Surrogate-model predictions

a film of I4/mmm Gd₂BiO₂ (001) on Fm-3m sodium hydride (100) was studied in ML-predicted r2SCAN+rVV10 (remark: this method failed a lab check: work of separation), where its work of interfacial separation equals 0.56 J m⁻².
Within ML-predicted r2SCAN+rVV10, a film of I4/mmm TiGa₃ (112) on Fm-3m nickel (110) is found to have a work of interfacial separation of 4.28 J m⁻².
Within ML-predicted r2SCAN+rVV10, a film of P6₃/mmc titanium (0001) on I4/mcm silver tetrafluoroaurate (112) (remark: this method failed a lab check: work of separation) is found to have a work of interfacial separation of 6.93 J m⁻².
Within ML-predicted r2SCAN+rVV10, a film of Pm-3n Mo₃Ga (110) on P6₃/mmc PtSb (10-10) is found to have a work of interfacial separation of 3.29 J m⁻².
a film of I4/mcm dicobalt boride (101) on Fm-3m mercuric fluoride (111) was studied in ML-predicted r2SCAN+rVV10 (remark: this method failed a lab check: work of separation), where its work of interfacial separation equals 2 J m⁻².
a film of P4/mmm CuAu (101) on Fddd titanium digermanide (010) was studied in ML-predicted r2SCAN+rVV10, where its work of interfacial separation equals 2.29 J m⁻².
Within ML-predicted r2SCAN+rVV10, Cmcm ZrSi2(021) on Fm-3m CaF2(110) (remark: this method failed a lab check: work of separation) is found to have a work of interfacial separation of 0.37 J m⁻².
Within ML-predicted r2SCAN+rVV10, a film of Fm-3m strontium chloride (111) on I-42d silica (101) is found to have a work of interfacial separation of 1.47 J m⁻².
Within ML-predicted r2SCAN+rVV10, a film of Pnnm Zr₂Se (010) on P-4m2 CdZnTe₂ (100) [zincblende (110)] (remark: this method failed a lab check: work of separation) is found to have a work of interfacial separation of 1.59 J m⁻².
Fm-3m NdSb(100) on Fm-3m NbN(100) was studied in ML-predicted r2SCAN+rVV10, where its work of interfacial separation equals 1.31 J m⁻².
a film of P-3m1 Li₂CeN₂ (0001) on Fm-3m lithium chloride (100) was studied in ML-predicted r2SCAN+rVV10, where its work of interfacial separation equals 0.32 J m⁻².
Within ML-predicted r2SCAN+rVV10, a film of Fd-3m LuIr₂ (100) on P2₁/m zirconium triselenide (001) (remark: this method failed a lab check: work of separation) is found to have a work of interfacial separation of 1.7 J m⁻².
Within ML-predicted r2SCAN+rVV10, a film of R-3m sodium yttrium sulfide (10-14) on Pm-3m thallium chloride (110) is found to have a work of interfacial separation of 0.6 J m⁻².
R-3m Y2C(0001) on Im-3m Li(110) was studied in ML-predicted r2SCAN+rVV10, where its work of interfacial separation equals 1.3 J m⁻².
P6/mmm ZrB2(10-11) on P-3m1 Ti2O(01-11) was studied in ML-predicted r2SCAN+rVV10, where its work of interfacial separation equals 3.26 J m⁻².
Pnma Pt2Ge3(201) on R-3m ScAlCO(01-12) was studied in ML-predicted r2SCAN+rVV10 (remark: this method failed a lab check: work of separation), where its work of interfacial separation equals 1.87 J m⁻².